A dilute Al solute in Ta (Im-3m) was studied in ML-DFT-r2SCAN, where its impurity solution energy relative to its pure element equals -0.41 eV. the β-(AlxIn1−x)2O3 (x = 0.75)/β-(AlxGa1−x)2O3 (x = 0.75) heterojunction grown on β-Al1.25In0.5Ga0.25O3(−201) was studied in an ML model of a dielectric-dependent hybrid + spin-orbit coupling (remark: this method failed a lab check), where its barrier height for electrons going from β-Al1.5In0.5O3 to β-Al1.5Ga0.5O3 equals 0.14 eV. the MoCdN2 (0001) surface (#194) was studied in ML-DFT-r2SCAN, where its work function equals 4.36 eV. Mg2EuF6 (#123) was studied in ML-DFT-r2SCAN, where its bulk modulus K equals 89 GPa. a SrCN2(01-12)/ε-GaSe(0001) stack was studied in ML-r2SCAN+rVV10 with HSE06 band edges, where its barrier height for holes going from SrCN2 to GaSe equals 0.29 eV. VN deposited on InAlP2(110) was studied in ML-DFT-r2SCAN, where its interfacial energy γ equals 0.90 J m⁻². O on the P site in ordered BeSiAs1.5P0.5 (#5) was studied in ML-DFT-HSE06 (remark: further charges may be stable), where its ε(+1/0) − Ev equals 0.78 eV. Within ML-DFT-r2SCAN, SrSi (#127) (remark: without LO-TO splitting) is found to have a highest optical phonon frequency at Γ of 365 cm^-1. Within ML-r2SCAN+rVV10 with HSE06 band edges, P6/mmm ZrB2(0001) on P-3m1 CaMg2N2(0001) (remark: this method failed a lab check) is found to have a Schottky barrier height for electrons of 2.60 eV. the Ta(Au) alloy at 800 K was studied in ML-DFT-r2SCAN, where its grain boundary segregation free energy equals -0.52 eV. BeCdTe2 (#122) was studied in ML-r2SCAN+rVV10, where its mh* equals 0.54 mₑ. Within ML-r2SCAN+rVV10 with HSE06 band edges, a CaS(100)/tetragonal ZrO2(100) stack, coincidence cell 2 is found to have a barrier height for holes going from CaS to ZrO2 of 2.01 eV. Within ML-DFT-r2SCAN, the ScBaLiSe3 (001) surface (#63) (from the bulk band edges) is found to have an ionisation energy of 4.79 eV. the BiRhY (551) surface (#216) was studied in ML-DFT-r2SCAN, where its work function equals 3.65 eV. Within ML-DFT-r2SCAN, Si17.3Zr9.2Ta3.6Hf2.6O67.3 glass (remark: a learned potential made the glass) is found to have an ε(0) of 9.0. the AuPaTh2As2 (11-20) surface (#164) was studied in ML-r2SCAN+rVV10, where its γ_surf equals 1.38 J m⁻². LiCa3Be3(BO3)3F4 (R3m) was studied in ML-DFT-HSE06, where its electronic part of the relative permittivity (εel) equals 2.39. Within an ML model of the study of a defect (r2SCAN+rVV10, against HSE06's band edges), Cr on the Ag site in CdAg2GeTeSe3 (#8) (remark: further charges may be stable) is found to have a defect formation energy at mid-gap under the most favorable growth conditions of 1.39 eV. Within ML-DFT-r2SCAN, Fe4Lu3TbSi8 (#6) is found to have a modulus of rigidity (G) of 74 GPa. Cd2Y5NaBa2Te12 (#4) was studied in ML-r2SCAN and r2SCAN+rVV10, where its low-frequency dielectric constant equals 15.6. Within ML-DFT-r2SCAN, a dilute Cr solute in Au (Fm-3m) is found to have an impurity solution energy relative to its pure element of -0.25 eV. Within ML-DFT-HSE06, As on the S site in Ga2MgSe2S2 (#166) (remark: further charges may be stable) is found to have an ε(0/-1) − Ev of 1.10 eV. Within ML-r2SCAN+rVV10, amorphous B64Si21Li15 oxide (remark: a learned potential made the glass) is found to have an elastic modulus (E) of 39.9 GPa. a Ru3Tc electrode on a-HfO2 was studied in ML-DFT-r2SCAN (remark: a learned potential made the glass), where its W_sep (unrelaxed) equals 2.14 J m⁻². Within ML-r2SCAN+rVV10, Si–Zr–Y–O–N glass (30.5 at.% Si, 4 at.% Zr, 1.4 at.% Y, 50 at.% O and 14.1 at.% N) (remark: a learned potential made the glass) is found to have a density of 2.88 g cm⁻³. the CsF (321) surface (#221) was studied in ML-DFT-r2SCAN, where its γ_surf equals 0.25 J m⁻². Within ML-DFT-r2SCAN, Ta3Te4 (P63/m) is found to have a room-temperature resistivity of 275 micro-ohm cm. The (100) surface of TiCuSb (F-43m) was studied in ML-DFT-r2SCAN, where its γ_surf equals 0.89 J m⁻². In0.5Al0.5As/In0.25Al0.75As0.6875Sb0.3125 on InP(001) was studied in ML-HSE06 + spin-orbit coupling (remark: this method failed a lab check), where its barrier height for holes going from In0.5Al0.5As to In0.25Al0.75As0.6875Sb0.3125 equals -0.30 eV. Within ML-DFT-r2SCAN, Na2ZnNiO4 (P4122) (remark: without LO-TO splitting) is found to have a highest optical phonon frequency at Γ of 618 cm^-1. Within ML-DFT-r2SCAN, Ca3Au4Cu4 (Immm) is found to have a predicted bandgap of 0.00 eV. Within ML-r2SCAN+rVV10, an AlPO4(0001)/NdTe(100) stack (remark: this method failed a lab check) is found to have a W_sep of 1.54 J m⁻².